Estimates for ideal, clean interfaces

ML-predicted r2SCAN+rVV10 run on Bi(01-12)/MoB2(01-12) stack finished: work of separation (WoS) = 2.06 J m⁻²
ML-predicted r2SCAN+rVV10 run on P63/mcm Hf5Ge3(10-10) on Pnma Sb2Se3(101) (remark: this method failed a lab check: work of separation) finished: work of separation (WoS) = 2.66 J m⁻²
ML-predicted r2SCAN+rVV10 run on AuSn(0001)/Fe2O3(01-12) stack (remark: this method failed a lab check: work of separation) finished: work of separation (WoS) = 1.05 J m⁻²
ML-predicted r2SCAN+rVV10 run on Cu(100)/HfB2(11-20) stack finished: work of separation (WoS) = 3.83 J m⁻²
ML-predicted r2SCAN+rVV10 run on CoSi2(110)/PrHg(110) stack finished: work of separation (WoS) = 2.81 J m⁻²
ML-predicted r2SCAN+rVV10 run on Nb2C(100)/CuAl2(101) stack finished: work of separation (WoS) = 3.77 J m⁻²
ML-predicted r2SCAN+rVV10 run on P63/mmc Zr(0001) on Pm-3m CoAl(110) finished: work of separation (WoS) = 4.13 J m⁻²
ML-predicted r2SCAN+rVV10 run on P63/mmc Nb2GaC(0001) on Fm-3m Au(111) finished: work of separation (WoS) = 4.12 J m⁻²
ML-predicted r2SCAN+rVV10 run on W(110)/Y-terminated YB2(11−21) stack (remark: this method has passed no lab check, and failed one on pairs that react) finished: interfacial cleavage energy = 2.39 J m⁻²
ML-predicted r2SCAN+rVV10 run on RbDyS2(0001)/Bi2O2Se(112) stack finished: work of separation (WoS) = 0.42 J m⁻²
ML-predicted r2SCAN+rVV10 run on SmRh(110)/V8N(100) stack finished: work of separation (WoS) = 3.76 J m⁻²
ML-predicted r2SCAN+rVV10 run on Re(0001) on TiC(001) (rock salt structure) (remark: this method has passed no lab check, and failed one on pairs that react) finished: interfacial cleavage energy = 3.98 J m⁻²
ML-predicted r2SCAN+rVV10 run on cubic ZrO2(111)/Bi2O2Se(112) stack finished: work of separation (WoS) = 0.51 J m⁻²
ML-predicted r2SCAN+rVV10 run on Ag(111) on Sn-ended CaSnO3(010) (orthorhombic perovskite structure) (remark: this method failed a lab check: a work of adhesion's change between two substrates) finished: interfacial cleavage energy = 1.22 J m⁻²
ML-predicted r2SCAN+rVV10 run on YPt3(110)/ZnCl2(010) stack (remark: this method failed a lab check: work of separation) finished: work of separation (WoS) = 1.58 J m⁻²
ML-predicted r2SCAN+rVV10 run on Fm-3m NdSb(100) on P-3m1 Tm2O2S(0001) (remark: this method failed a lab check: work of separation) finished: work of separation (WoS) = 1.13 J m⁻²
ML-predicted r2SCAN+rVV10 run on Sr(111) on Pd2Si(10−11) (Fe2P structure) (remark: this method has passed no lab check, and failed one on pairs that react) finished: interfacial cleavage energy = 2.25 J m⁻²
ML-predicted r2SCAN+rVV10 run on Pa-3 ZnSe2(100) on Fm-3m LaP(100) finished: work of separation (WoS) = 1.58 J m⁻²
ML-predicted r2SCAN+rVV10 run on ScRh3(100)/TmOI(001) stack (remark: this method failed a lab check: work of separation) finished: work of separation (WoS) = 1.18 J m⁻²
ML-predicted r2SCAN+rVV10 run on Mg(0001)/Ta2N(11-2-1) stack finished: work of separation (WoS) = 2.55 J m⁻²
ML-predicted r2SCAN+rVV10 run on Cu(111)/Pd(110) stack finished: work of separation (WoS) = 3.46 J m⁻²
ML-predicted r2SCAN+rVV10 run on NdMg2(111)/AlB2-type YSi2(10-11) stack finished: work of separation (WoS) = 2.04 J m⁻²
ML-predicted r2SCAN+rVV10 run on LiGa(110)/hexagonal CdSe(11-20) stack (remark: this method failed a lab check: work of separation) finished: work of separation (WoS) = 0.97 J m⁻²
ML-predicted r2SCAN+rVV10 run on CoPt(101)/ScTe(10-10) stack finished: work of separation (WoS) = 1.64 J m⁻²
ML-predicted r2SCAN+rVV10 run on AgGaTe2(101)/RbO(011) stack finished: work of separation (WoS) = 0.31 J m⁻²
ML-predicted r2SCAN+rVV10 run on RbLuO2(0001)/BaSiO3(001) stack finished: work of separation (WoS) = 0.36 J m⁻²
ML-predicted r2SCAN+rVV10 run on Al(001)/V2C(111) stack (remark: this method has passed no lab check, and failed one on pairs that react) finished: interfacial cleavage energy = 3.37 J m⁻²
ML-predicted r2SCAN+rVV10 run on Hf3Te2(001)/SrGeO3(11-1) stack (remark: this method failed a lab check: work of separation) finished: work of separation (WoS) = 0.41 J m⁻²
ML-predicted r2SCAN+rVV10 run on Ce(111) on Si2N2O(010) (sinoite structure) (remark: this method failed its lab check) finished: interfacial cleavage energy = 2.7 J m⁻²
ML-predicted r2SCAN+rVV10 run on MgB2(10-11)/Ca2PI(0001) stack (remark: this method failed a lab check: work of separation) finished: work of separation (WoS) = 0.27 J m⁻²
ML-predicted r2SCAN+rVV10 run on HfRu(100)/Cs2PbCl6(100) stack (remark: this method failed a lab check: work of separation) finished: work of separation (WoS) = 1.94 J m⁻²
ML-predicted r2SCAN+rVV10 run on V8N(100)/RbO(001) stack (remark: this method failed a lab check: work of separation) finished: work of separation (WoS) = 0.52 J m⁻²